Properties predicted by machine learning for materials that may not exist (not calculations):

ML-DFT (r2SCAN) run on B6 Ta1 Y2 (space group P6/mmm) finished: hyperbolic bandwidth = 0.000 eV
ML-DFT (r2SCAN) run on Pd3 Sc1 (space group Fmm2) finished: hyperbolic bandwidth = 0.000 eV
ML-DFT (r2SCAN) run on Cr4 Mo5 V1 (space group P4/mmm) finished: hyperbolic bandwidth = 0.000 eV
ML-DFT (r2SCAN) run on Ta5 Ti2 (space group R-3m) finished: hyperbolic bandwidth = 0.000 eV
ML-DFT (r2SCAN) run on Al1 Ge1 Sc4 Te2 (space group P2/m) finished: hyperbolic bandwidth = 0.000 eV
ML-DFT (r2SCAN) run on Se1 Si3 Zr5 (space group P6₃/mcm) finished: hyperbolic bandwidth = 0.000 eV
ML-DFT (r2SCAN) run on Au1 Cr4 Pd3 Sr2 (space group P-4m2) finished: hyperbolic bandwidth = 0.000 eV
ML-DFT (r2SCAN) run on Co12 Nd2 P7 (space group P-6) finished: hyperbolic bandwidth = 0.000 eV